ML estimates (not first-principles results).

MnCo2IO8 [Cmmm]
functional: ML-r²SCAN
separation between the lowest conduction band and the next one of the same spin: 0.56 eV

Co2(PO4)Br [C2/c]
functional: ML-r²SCAN+U
separation between the lowest conduction band and the next one of the same spin: 0.00 eV

Sr2NiTeO6 [R-3m]
functional: ML-r²SCAN+U
separation between the lowest conduction band and the next one of the same spin: 0.13 eV

TlMn(CO3)2 [P-1]
functional: ML-r²SCAN+U
separation between the lowest conduction band and the next one of the same spin: 1.98 eV

Na4CuSi2O7 [P-1]
functional: ML-r²SCAN
separation between the lowest conduction band and the next one of the same spin: 1.76 eV

K5CrBr8 [Cmmm]
functional: ML-r²SCAN+U+rVV10
separation between the lowest conduction band and the next one of the same spin: 0.01 eV

PbCuO2(O2) [P-1]
functional: ML-r²SCAN
separation between the lowest conduction band and the next one of the same spin: 0.24 eV

K2PuI4Br2 [C2/m]
functional: ML-r²SCAN+rVV10
separation between the lowest conduction band and the next one of the same spin: 0.05 eV

CsCa2Co2F11 [I-4m2]
functional: ML-r²SCAN+U
separation between the lowest conduction band and the next one of the same spin: 0.02 eV

Cu3S2O8(OH)2 [P21/c]
functional: ML-r²SCAN
separation between the lowest conduction band and the next one of the same spin: 0.01 eV

Li2MnGeO4 [Pmn21]
functional: ML-r²SCAN
separation between the lowest conduction band and the next one of the same spin: 1.53 eV

C30H36Cl4V2N6 [P-1]
functional: ML-r²SCAN+rVV10
separation between the lowest conduction band and the next one of the same spin: 0.06 eV

SrMgPuO6 [P312]
functional: ML-r²SCAN
separation between the lowest conduction band and the next one of the same spin: 0.04 eV

Rb3Ba2NpO6 [C2/m]
functional: ML-r²SCAN
separation between the lowest conduction band and the next one of the same spin: 0.04 eV

Sn16H14CoN4O2S2 [P-1]
functional: ML-r²SCAN+rVV10
separation between the lowest conduction band and the next one of the same spin: 0.12 eV

Ba3Fe2IrO9 [P-3m1]
functional: ML-r²SCAN+U
separation between the lowest conduction band and the next one of the same spin: 0.08 eV

SrMoF7 [P21]
functional: ML-r²SCAN+U
separation between the lowest conduction band and the next one of the same spin: 0.00 eV

Ba3Mg4Cu2Hg3F24 [I422]
functional: ML-r²SCAN
separation between the lowest conduction band and the next one of the same spin: 0.04 eV

K2U3S8 [C2/m]
functional: ML-r²SCAN+rVV10
separation between the lowest conduction band and the next one of the same spin: 0.04 eV

SbCuO(AsO4) [P-1]
functional: ML-r²SCAN
separation between the lowest conduction band and the next one of the same spin: 0.18 eV

BiFeCl4 [Ibam]
functional: ML-r²SCAN
separation between the lowest conduction band and the next one of the same spin: 0.02 eV

C6H10CoN2Se8 [C2/c]
functional: ML-r²SCAN+U+rVV10
separation between the lowest conduction band and the next one of the same spin: 0.00 eV

Sr2PVO6 [P-1]
functional: ML-r²SCAN+U
separation between the lowest conduction band and the next one of the same spin: 1.02 eV

KNi2Mo2O10H3 [P-1]
functional: ML-r²SCAN+U
separation between the lowest conduction band and the next one of the same spin: 0.01 eV

Li3Mn2USe6 [C2/m]
functional: ML-r²SCAN
separation between the lowest conduction band and the next one of the same spin: 0.05 eV

Ca2AlOsO6 [P21/c]
functional: ML-r²SCAN
separation between the lowest conduction band and the next one of the same spin: 0.18 eV

B15H17CuN5O [P21]
functional: ML-r²SCAN+rVV10
separation between the lowest conduction band and the next one of the same spin: 0.02 eV

C13H12Cl2FeBr3Se3 [P-1]
functional: ML-r²SCAN+rVV10
separation between the lowest conduction band and the next one of the same spin: 0.07 eV

MgMn2S3 [Immm]
functional: ML-r²SCAN
separation between the lowest conduction band and the next one of the same spin: 0.13 eV

CoPuF6 [R-3]
functional: ML-r²SCAN+U
separation between the lowest conduction band and the next one of the same spin: 0.05 eV

PuZrFeCl9 [P21/m]
functional: ML-r²SCAN+U+rVV10
separation between the lowest conduction band and the next one of the same spin: 0.02 eV

LaY7Cu8P8O40 [Pnma]
functional: ML-r²SCAN
separation between the lowest conduction band and the next one of the same spin: 0.00 eV